Surrogate-model predictions

ML-estimated HSE06 run on HfZrO4 [Pc], Ti substituting for Hf beside Cd at a Zr site, an ordered alloy (remark: shallow levels aren't counted) finished: thermodynamic charge transition level (-2/-3) from the valence band = 4.11 eV